Within ML-r2SCAN+rVV10, Rb2CuGeS4 (Pc) is found to have a bulk modulus K of 24.8 GPa.
InGaGe2Te6 (R3) was studied in ML-r2SCAN+rVV10, where its bulk modulus K equals 26.4 GPa.
Within ML-DFT (r2SCAN), MnPd5Cu2 (I4/mmm) is found to have a bulk modulus K of 167 GPa.
K2NaLiMo6Se8 (P21/c) was studied in ML-DFT (r2SCAN), where its bulk modulus K equals 35.6 GPa.
Within ML-DFT (r2SCAN), VWIr2 (Cmmm) is found to have a bulk modulus K of 324 GPa.
KFe2Ni2Ir4Ge2Si2As2 (I4/mmm) was studied in ML-DFT (r2SCAN), where its bulk modulus K equals 87 GPa.
Ca3CoRhS6 (C2/c) was studied in ML-r2SCAN+U, where its bulk modulus K equals 66 GPa.
Within ML-DFT (r2SCAN), K2LiInBi2 (Ibam) is found to have a bulk modulus K of 17.9 GPa.